Estimated by a model fitted to DFT

ML-predicted HSE06 run on rutile GeO2, Zn_Ge-Ga_Ge finished: pair binding energy (positive means attraction) for (Ga_Ge-Zn_Ge)^{1-} from Ga_Ge^{1-} + Zn_Ge^{0} = 0.28 eV
ML-HSE06 run on Ga1 N1, vanadium interstitial neighboring an indium dopant on a gallium site finished: pair binding energy (positive means attraction) for Fermi level at the valence band maximum = 0.08 eV
surrogate HSE06 run on wurtzite ZnO in P63mc, C on Zn's site next to Si on Zn's site finished: pair binding energy (positive means attraction) for (C_Zn-Si_Zn)^{2+} from C_Zn^{0} + Si_Zn^{2+} = 0.68 eV
ML-HSE06 run on A-type La2O3, N_i-C_i finished: pair binding energy (positive means attraction) for (C_i-N_i)^{5+} from C_i^{4+} + N_i^{1+} = 0.1 eV
ML-estimated HSE06 run on θ-Al2O3, H_i-Zr_Al finished: pair binding energy (positive means attraction) for (Zr_Al-H_i)^{1-} from Zr_Al^{0} + H_i^{1-} = 0.88 eV
estimated HSE06 run on molybdenite (MoS2) in P6_3/mmc, W_Mo-Si_Mo finished: pair binding energy (positive means attraction) for Fermi level in the middle of the gap = -0.11 eV
surrogate HSE06 run on Ge, F_i-Zr_Ge finished: pair binding energy (positive means attraction) for (Zr_Ge-F_i)^{1-} from Zr_Ge^{0} + F_i^{1-} = 0.58 eV
surrogate HSE06 run on h-BN in P63/mmc, Al on B's site next to K on B's site finished: pair binding energy (positive means attraction) for (Al_B-K_B)^{0} from Al_B^{0} + K_B^{0} = 1.33 eV
ML-HSE06 run on As1 Ga1, Cu_i-Mg_Ga finished: pair binding energy (positive means attraction) for neutral pair from neutral constituents = 1.85 eV
ML-HSE06 run on Si, P_Si-Ga_Si finished: pair binding energy (positive means attraction) for neutral pair from neutral constituents = 1.93 eV
ML-HSE06 run on beta-Ga2O3, Sn_Ga-I_O finished: pair binding energy (positive means attraction) for (I_O-Sn_Ga)^{2+} from I_O^{1+} + Sn_Ga^{1+} = -0.77 eV
ML-HSE06 run on ferroelectric orthorhombic HfO2, F_i-S_O finished: pair binding energy (positive means attraction) for (S_O-F_i)^{2-} from S_O^{1-} + F_i^{1-} = 0.42 eV
surrogate HSE06 run on α-quartz SiO2 in P3_221, Zn_Si-Li_Si finished: pair binding energy (positive means attraction) for (Li_Si-Zn_Si)^{4-} from Li_Si^{2-} + Zn_Si^{2-} = -1.75 eV
ML-predicted HSE06 run on 3C-SiC in F-43m, vacancy of C next to interstitial F finished: pair binding energy (positive means attraction) for Fermi level in the middle of the gap = 2.59 eV
estimated HSE06 run on rhombohedral perovskite LaAlO3, Sb_Al-Ca_La finished: pair binding energy (positive means attraction) for (Ca_La-Sb_Al)^{1-} from Ca_La^{1-} + Sb_Al^{0} = 0.17 eV
ML-estimated HSE06 run on ordered Hf0.5Zr0.5O2 in Pc, Hf_Zr-Ba_Zr, chemically ordered alloy finished: pair binding energy (positive means attraction) for Fermi level at the conduction band minimum = -0.16 eV